Wherever a method is named below, the value is a machine-learned estimate of what it would give, not a calculation or measurement. Some random noise has been added.

Estimated HSE06 predicts the binding energy (positive if they attract) (between neutral defects) for Fe on Ge's site next to Fe on Si's site in zinc-blende SiGe (F-43m, an ordered alloy) to be 1.2 eV.
For the segregation energy (final minus initial energy as the dopant leaves the semiconductor interior for the best interface site) of selenium substituting for Si at the plane of contact between BaGe and Si(111) (remark: an idealized interface), estimated r2SCAN yields -2.4 eV.
For substitutional carbon on the Si site at the VIr (relaxed from COD 2310206)/SiGe(001) interface (remark: an idealized interface), estimated r2SCAN gives the segregation energy (minimum dopant energy over interface sites minus its energy within the semiconductor) as about 0.4 eV.
Estimated HSE06 puts the binding energy of the complex (energy released on pairing) for neutral pair from neutral constituents for the Mn–Hf complex (Mnᵢ–Hf_Ti) in tetragonal SrTiO₃ at 0.6 eV.
The predicted Eb for neutral pair from neutral constituents (isolated defects minus complex) for Ta on Si's site next to interstitial Ru in diamond cubic Si (Fd-3m), using estimated HSE06, is 1.8 eV.
